Machine-learning estimates for real and hypothetical materials.

Hf0.68Al0.32Ox glass; ML-r²SCAN with HSE06's shift (remark: a learned potential made the glass; this method failed a lab check); estimated Tauc optical gap: 5.62 eV
(101) orthorhombic DySc24Mn2Fe6Ag3 surface (space group Imm2); ML-r²SCAN; vacuum work function: 3.30 eV
LiGaS2 (space group Pmc21); ML-r²SCAN+rVV10; bulk modulus K: 50.6 GPa
cubic Y4CuAl12 intermetallic (space group Im-3m), (110) slab; ML-r²SCAN; vacuum work function: 3.95 eV
HfSc on amorphous HfO2 with 2 O/nm² between them; ML-r²SCAN (remark: a learned potential made the glass; this method failed a lab check); EWF: 3.41 eV
In0.3125Ga0.6875As0.125Sb0.875/GaSb (substrate: GaSb(001)); ML-HSE06 + spin-orbit coupling (remark: this method failed a lab check); conduction band offset (GaSb relative to In0.3125Ga0.6875As0.125Sb0.875): 0.25 eV
orthorhombic AgNiF3 (silver nickel fluoride) (space group Pnma); ML-HSE; electronic dielectric constant: 2.79
Pbcn FeAl3Si2(001)/P63/mmc MgMoN2(0001) Schottky contact, lattice match 3; ML-r²SCAN+rVV10 with HSE06 band edges (remark: this method failed a lab check); n-type Schottky barrier height: 1.31 eV